Estimated by a model fitted to DFT

Cmcm LaRh(010) on I4/mcm Hf2Ge(211)
functional: ML-r2SCAN+rVV10
work of separation per unit area: 2.45 J/m^2

Fm-3m LuS(100) on P63mc ZnO(11-20)
functional: ML-r2SCAN+rVV10
remark: this method failed a lab check: work of separation
work of separation per unit area: 2.26 J/m^2

orthorhombic CaSnO3 (100)/LaGaO3 (001)
functional: ML-r2SCAN+rVV10
work of separation per unit area: 3.1 J/m^2

CoSi2 (111)/Ti3B4 (001)
functional: ML-r2SCAN+rVV10
work of separation per unit area: 3.72 J/m^2